# Predictions of a model fitted to DFT for known or invented materials

rhombohedral trifluoride-type AlF3 (11−20)/Os (0001) interface | ML-r²SCAN+rVV10 with HSE06 band edges | electron barrier 2.42 eV